{"compound": "rhombohedral AgScO2 (0001) deposited on trigonal HfSe2 (0001)", "method": "ML-r2SCAN+rVV10 with HSE06 band edges", "valence band step from HfSe2 to AgScO2 [eV]": 0.20}
{"compound": "amorphous Sb42S58", "method": "ML-r2SCAN+D3", "remark": "a learned potential made the glass", "ΔE_form [eV per atom]": -0.21}